Surrogate-model predictions

Task: estimate the ML-estimated r2SCAN+rVV10 result for the tetragonal InGaSb2(100) [zincblende (110)]/cubic ScPtSb(110) interface.
Answer: ideal work of separation (W_sep) 1.8 J/m2

Q: What does ML-estimated r2SCAN+rVV10 give for the tetragonal MgF2(100)/tetragonal Ca3BN3(110) interface?
A: The ideal work of separation (W_sep) is 0.56 J/m2.

Q: What does ML-estimated r2SCAN+rVV10 give for Pa-3 CuS2(110) on F-43m BP(110) (remark: this method failed a lab check: work of separation)?
A: The ideal work of separation (W_sep) is 1.39 J/m2.

Q: What does ML-estimated r2SCAN+rVV10 give for the CrB-type NiB(010)/palmierite-type Sr3V2O8(01-12) interface (remark: this method failed a lab check: work of separation)?
A: The ideal work of separation (W_sep) is 0.61 J/m2.

Q: What does ML-estimated r2SCAN+rVV10 give for La2O3(0001) with a Pt3Sn(111) overlayer (remark: this method failed a lab check: a work of adhesion's change between two substrates)?
A: The separation work is 1.15 J/m2.

Task: estimate the ML-estimated r2SCAN+rVV10 result for Pm-3m NdHg(111) on Pnma IrSi(010).
Answer: ideal work of separation (W_sep) 3.03 J/m2

Task: estimate the ML-estimated r2SCAN+rVV10 result for the B20 PdGa(110)/tetragonal TiAl3(001) interface.
Answer: ideal work of separation (W_sep) 3.27 J/m2

Task: estimate the ML-estimated r2SCAN+rVV10 result for Fm-3m GdSb(100) on Fm-3m Pd(110).
Answer: ideal work of separation (W_sep) 3.11 J/m2

Q: What does ML-estimated r2SCAN+rVV10 give for the grossite CaAl4O7(100)/antifluorite Be2C(111) interface?
A: The ideal work of separation (W_sep) is 0.94 J/m2.

Task: estimate the ML-estimated r2SCAN+rVV10 result for the bcc Nb(110)/tetragonal AgAlSe2(101) interface (remark: this method failed a lab check: work of separation).
Answer: ideal work of separation (W_sep) 2.26 J/m2

Task: estimate the ML-estimated r2SCAN+rVV10 result for B-terminated MgB2(0001) with a Ta(110) overlayer (remark: this method has passed no lab check, and failed one on pairs that react).
Answer: separation work 7.63 J/m2

Q: What does ML-estimated r2SCAN+rVV10 give for Ir(111) on W2C(111) (ζ-Fe2N structure) (remark: this method has passed no lab check, and failed one on pairs that react)?
A: The separation work is 4.4 J/m2.

Q: What does ML-estimated r2SCAN+rVV10 give for TiSi(001) with a Na(110) overlayer (remark: this method has passed no lab check, and failed one on pairs that react)?
A: The separation work is 1.03 J/m2.

Task: estimate the ML-estimated r2SCAN+rVV10 result for the cubic CoAl(110)/hexagonal TaB2(10-11) interface.
Answer: ideal work of separation (W_sep) 3.33 J/m2

Task: estimate the ML-estimated r2SCAN+rVV10 result for the tetragonal Nb3Si2(111)/hexagonal Sr(0001) interface.
Answer: ideal work of separation (W_sep) 1.89 J/m2

Q: What does ML-estimated r2SCAN+rVV10 give for Al-terminated Ti2AlC(0001) with a CuAu(101) overlayer (remark: this method has passed no lab check, and failed one on pairs that react)?
A: The separation work is 2.84 J/m2.

Q: What does ML-estimated r2SCAN+rVV10 give for AgMg(110) on Pd-ended PdCoO2(0001) (delafossite structure) (remark: this method has passed no lab check, and failed one on pairs that react)?
A: The separation work is 3.82 J/m2.

Q: What does ML-estimated r2SCAN+rVV10 give for the cubic TiRu(100)/loellingite FeAs2(010) interface (remark: this method failed a lab check: work of separation)?
A: The ideal work of separation (W_sep) is 3.29 J/m2.

Q: What does ML-estimated r2SCAN+rVV10 give for the hexagonal MoN(10-10)/orthorhombic BaZnF4(010) interface (remark: this method failed a lab check: work of separation)?
A: The ideal work of separation (W_sep) is 0.86 J/m2.

Q: What does ML-estimated r2SCAN+rVV10 give for the hexagonal Pt2Si3(0001)/cubic FeNi3(100) interface?
A: The ideal work of separation (W_sep) is 3.7 J/m2.

Q: What does ML-estimated r2SCAN+rVV10 give for the trigonal ZrS2(0001)/tetragonal HgCdTe2(112) [zincblende (110)] interface?
A: The ideal work of separation (W_sep) is 0.2 J/m2.

Task: estimate the ML-estimated r2SCAN+rVV10 result for the hexagonal K3Sb(0001)/loellingite FeAs2(001) interface.
Answer: ideal work of separation (W_sep) 0.82 J/m2

Q: What does ML-estimated r2SCAN+rVV10 give for the hexagonal Pt2Si3(0001)/cubic CaO(100) interface (remark: this method failed a lab check: work of separation)?
A: The ideal work of separation (W_sep) is 1.47 J/m2.

Task: estimate the ML-estimated r2SCAN+rVV10 result for Ta(110) on MgCO3(10−14) (calcite structure) (remark: this method failed a lab check: a work of adhesion's change between two substrates).
Answer: separation work 0.72 J/m2

Task: estimate the ML-estimated r2SCAN+rVV10 result for the orthorhombic Ni2Ge(001)/hexagonal Ni3N(10-11) interface.
Answer: ideal work of separation (W_sep) 4 J/m2

Task: estimate the ML-estimated r2SCAN+rVV10 result for the hexagonal La(0001)/fluorite-type PrH2(111) interface.
Answer: ideal work of separation (W_sep) 1.53 J/m2

Q: What does ML-estimated r2SCAN+rVV10 give for the CsCl-type PrHg(110)/tetragonal Co2B(101) interface?
A: The ideal work of separation (W_sep) is 3 J/m2.

Q: What does ML-estimated r2SCAN+rVV10 give for the antifluorite Ir2P(100)/L12 VRh3(100) interface?
A: The ideal work of separation (W_sep) is 7.49 J/m2.

Q: What does ML-estimated r2SCAN+rVV10 give for Fm-3m NiSi2(110) on Cmcm YGe3(010)?
A: The ideal work of separation (W_sep) is 2.41 J/m2.

Q: What does ML-estimated r2SCAN+rVV10 give for the cubic LaRu2(100)/monoclinic BiO2(100) interface (remark: this method failed a lab check: work of separation)?
A: The ideal work of separation (W_sep) is 4.89 J/m2.

Q: What does ML-estimated r2SCAN+rVV10 give for the hexagonal Zr5Si3(0001)/trigonal MgBe2N2(0001) interface (remark: this method failed a lab check: work of separation)?
A: The ideal work of separation (W_sep) is 1.58 J/m2.

Task: estimate the ML-estimated r2SCAN+rVV10 result for the cubic NbC(100)/B2 TbMg(100) interface.
Answer: ideal work of separation (W_sep) 2.44 J/m2